| Formula | Space group | System | Functional | Remark | Result |
|---|---|---|---|---|---|
| monoclinic Cs5KCl6 | C2/m, #12 | - | ML-r2SCAN+rVV10 | - | estimated E_g^dir 5.52 eV |
| tetragonal Y2MnZn7 | P-4m2, #115 | - | ML-r2SCAN | - | lowest Drude plasma frequency 3.25 eV |
| tetragonal calcium arsenide (Ca3As2) | P4_32_12, #96 | - | ML-r2SCAN | - | estimated smallest same-k valence-to-conduction gap with SOC 1.61 eV |
| interface between Ag(001) and SiC(11−20) (4H type) | - | - | ML-r2SCAN+rVV10 | this method failed a lab check | wetting angle θ 64 degrees |
| Ca12MgIn6 | Im-3 | - | ML-r2SCAN | - | ρ_0λ product 39.9 ×10⁻¹⁶ Ω m² |
| orthorhombic Sr2Ca2Zn2Pt3Au11 | I2_12_12_1, #24 | - | ML-r2SCAN | - | average volume per atom 20.0 Å³ per atom |
| orthorhombic CeKSe3 | Pbcm, #57 | temp. 300 K | ML-r2SCAN | - | wave-like tunneling share of κ_L in percent 19.4 |
| orthorhombic ZnHf2O5 | Cmcm, #63 | - | ML-r2SCAN | - | electron–LO-phonon coupling constant α_e 1.97 |
| Fd-3m LaRu2(111) on R-3m Sb2Te3(0001) | - | - | ML-r2SCAN+rVV10 with HSE06 band edges | this method failed a lab check | p-type SBH 0.24 eV |
| orthorhombic NaMg3AlZn3O8 | Immm, #71 | - | ML-r2SCAN shifted to the HSE06 gap | - | refractive index n (λ = 589 nm) 1.84 |
| tetragonal Zr3CN2 | I4/mmm, #139 | - | ML-r2SCAN | - | modulus of elasticity in tension 429 GPa |
| monoclinic AgNpPuO6 | C2/m, #12 | - | ML-r2SCAN shifted to the HSE06 gap | - | optical birefringence (λ → ∞) 0.29 |